formula & symmetry & case & method & remark & result \\
\hline
Au(100)/monolayer Bi2Te3 contact & - & - & ML-r2SCAN+rVV10 with HSE06 band edges & this method failed a lab check & Schottky barrier to the conduction band -0.60 eV \\
Cu & Fm-3m & dilute V solute & ML-r²SCAN & - & enthalpy of solution from the pure element 0.81 eV \\
YAu4In3 & R-3m & neutral In vacancy, In-rich & ML-r²SCAN & - & formation energy E_f 0.44 eV \\
Sr42Ga7MoN8 & C2/m & (001) surface & an ML model of the study of adsorption in HSE06+D4 (starting from r2SCAN's structures) & - & O* adsorption energy ΔE_ads (hybrid DFT, HSE06+D4) -2.43 eV \\
Cs2Hg3S4 & Ibam & - & ML-r2SCAN+rVV10 & - & mh* 2.49 m₀ \\
HoBiS3 & Pnma & - & ML-r2SCAN+rVV10 & - & ΔEf -1.42 eV atom⁻¹ \\
orthorhombic Sr2BiGaO5 & Cmc2_1, no. 36 & (110) slab & ML-r²SCAN & - & ionization energy 4.74 eV \\
amorphous Sn45P32In23 oxide & - & - & ML-r2SCAN with HSE06's shift & a learned potential made the glass; this method failed a lab check & estimated Tauc bandgap Eg 3.25 eV \\
rhombohedral Sb5S3 & R-3, no. 148 & - & ML-r²SCAN & - & incompressibility 20.2 GPa \\
triclinic lanthanum disilicate (La2Si2O7) & P-1, no. 2 & Al substituting for Si (Al_Si) & ML-r2SCAN with HSE06 band edges & further charges may be stable & (0/-) acceptor level above the valence band 1.26 eV \\
NaPrO2 & P21/c & - & ML-r²SCAN & without LO-TO splitting & ω_max(Γ) 507 cm⁻¹ \\
junction between ZnSe and MgTe0.125S0.875 grown on ZnSe(001) & - & - & ML-HSE06 with spin–orbit coupling & this method failed a lab check & VBO (ZnSe relative to MgS0.875Te0.125) 0.58 eV \\
triclinic Mg2In & P-1, no. 2 & - & ML-r²SCAN & - & unscreened plasma frequency 7.19 eV \\
Mg2Y contact to GaAs(001) & - & - & ML-r2SCAN with HSE06 band edges & this method failed a lab check & Schottky barrier to the conduction band 0.29 eV \\
cubic Sc2AgGa & Fm-3m, no. 225 & - & ML-r²SCAN & - & shear modulus 42.1 GPa \\
orthorhombic CsAg2PS4 & I222, no. 23 & - & ML-r2SCAN+rVV10 & without LO-TO splitting & ω_max(Γ) 531 cm⁻¹ \\
YCu2 contact to BAs(001) & - & - & ML-r²SCAN & - & areal energy density of the interface -0.47 J m⁻² \\
tetragonal copper tungsten sulfide (Cu2WS4) & I-42m, no. 121 & S vacancy (V_S) & ML-DD-RSH-CAM & further charges may be stable & (+/0) donor level above the valence band 0.59 eV \\
Ni4B3 contact to InAlAs2(110) & - & - & ML-r²SCAN & - & areal energy density of the interface 1.21 J m⁻² \\
orthorhombic CaLaHf8W4 & Ima2, no. 46 & (010) slab & ML-r²SCAN & - & surface formation energy 1.37 J m⁻² \\
tetragonal BaMgSnBi & I4/mmm, no. 139 & - & ML-r2SCAN+rVV10 & - & unscreened plasma frequency 3.79 eV \\
NbFe2CoP2 & Pmn21 & (001) surface & ML-r²SCAN & - & surface formation energy 2.23 J m⁻² \\
junction between Cd0.9375Zn0.0625Te and HgSe grown on CdTe(001) & - & - & ML-HSE06 with spin–orbit coupling & this method failed a lab check & VBO (Zn0.0625Cd0.9375Te relative to HgSe) -0.11 eV \\
monoclinic beryllium selenide (BeSe) & C2/m, no. 12 & - & ML-G0W0 with spin-orbit coupling & - & estimated E_gap 4.37 eV \\
Ba12Ru3MnO28 & P-1 & - & ML-HSE & - & estimated E_gap 0.41 eV \\
orthorhombic NbSbO5 & Imma, no. 74 & - & ML-HSE & - & ΔEf -2.01 eV atom⁻¹ \\
orthorhombic Cs2USeO7 & Ama2, no. 40 & (010) slab, from the bulk band edges & ML-HSE & - & ionization energy 6.13 eV \\
monoclinic Ra2BiNbO6 & C2/m, no. 12 & (111) slab, from the bulk band edges & ML-HSE & - & ionization energy 5.20 eV \\
glassy GeSiSbS (atomic ratio Ge:Si:Sb:S = 26:11:21:42) & - & - & ML-r2SCAN+D3 & a learned potential made the glass & ΔE_form -0.23 eV atom⁻¹ \\
CaF2(110)/WSe2(0001) heterojunction & - & - & ML-r2SCAN+rVV10 with HSE06 band edges & - & VBO (CaF2 relative to WSe2) -3.87 eV \\
melt-quenched amorphous RuCaNb (atomic ratio Ru:Ca:Nb = 54:32:14) & - & - & ML-r²SCAN & a learned potential made the glass & per-atom formation energy 0.12 eV atom⁻¹ \\
monoclinic Lu2O2(SeO4) & C2/c, no. 15 & interstitial Li (Li_i) & an ML model of the study of a defect (r2SCAN, against HSE06's band edges) & further charges may be stable & ΔEf of the defect at midgap under optimal growth conditions for its formation 1.53 eV \\